Values estimated by a neural network (not first-principles results).

ML-r2SCAN+rVV10 run on C2/m BiS2 (110)/Pnma BiCuS2 (001) stack (remark: this method failed a lab check) finished: ideal work of separation (W_sep) = 0.6 J/m^2
ML-r2SCAN+rVV10 run on Cu4HfTe4 in I-42m finished: bulk modulus K = 61 GPa
ML-r2SCAN run on amorphous Al46Zr35Si14Y5 oxide (remark: a learned potential made the glass) finished: static relative permittivity ε_r = 13
ML-r2SCAN run on MgZrGaSiRu in P4/mbm finished: heat of formation = -0.6 eV atom⁻¹